| crystal | symmetry | functional | result |
|---|---|---|---|
| HgMg2P2 | P-3m1 | ML-r2SCAN | bulk modulus 55 GPa |
| CoIn2SnO6 | Ibca | ML-r2SCAN+U | shear modulus 68 GPa |